Properties predicted by machine learning for known or invented materials (not calculations)

When neutral V_{O} in DyBi3O6 in R-3 (O-rich) is calculated with ML-HSE06, the ΔEf is 3.35 eV.

We ran ML-r2SCAN on neutral V_{N} in Ca3Hf3N2 in P4mm (N-rich) and found that its ΔEf is 4.11 eV.

We ran ML-r2SCAN on neutral V_{Li} in low-temperature argyrodite Li6AsS5I (Li-rich) and found that its ΔEf is 3.53 eV.

We ran ML-r2SCAN on neutral V_{Na} in KNa2Ag3P2 in R-3m (Na-rich) and found that its ΔEf is 1.82 eV.

We ran ML-r2SCAN on a neutral Te vacancy in Lu6Zn3HgTe7O6 in P-1 (Te-rich) and found that its ΔEf is 1.21 eV.

When neutral V_{La} in La6TiO12 in R-3 (La-rich) is calculated with ML-r2SCAN, the ΔEf is 10.91 eV.

We ran ML-r2SCAN on neutral v_{C} in LuVC2 in Pnma (C-rich) and found that its ΔEf is 0.83 eV.

We ran ML-r2SCAN on a neutral Cu vacancy in Cu3Sn in R3m (Cu-rich) and found that its ΔEf is 0.07 eV.

We ran ML-r2SCAN+rVV10 on a neutral Sr vacancy in SrCu2Te2 in Pnma (Sr-rich) and found that its ΔEf is 3.42 eV.

We ran ML-r2SCAN on a neutral Ba vacancy in Ba5Ir3O12 in Cmm2 (Ba-rich) and found that its ΔEf is 6.43 eV.

When neutral V_{Sb} in CrSnSbO6 in P-31c (Sb-rich) is calculated with ML-r2SCAN, the ΔEf is 9.52 eV.

When neutral V_{Ag} in Ag2BeGeS4 in I-4 (Ag-rich) is calculated with ML-r2SCAN, the ΔEf is 1.06 eV.

We ran ML-r2SCAN+rVV10 on neutral V_{Te} in Li2HfTe3 in C2/m (Te-rich) and found that its ΔEf is 3.42 eV.

When neutral V_{O} in LiInSiO4 in Imma (O-rich) is calculated with ML-r2SCAN+U, the ΔEf is 4.87 eV.

When neutral V_{Pt} in Ca5Ge3SbPt5 in Immm (Pt-rich) is calculated with ML-r2SCAN, the ΔEf is 1.60 eV.

When neutral V_{Ta} in Ta2Si in I4/mcm (Ta-rich) is calculated with ML-r2SCAN, the ΔEf is 3.39 eV.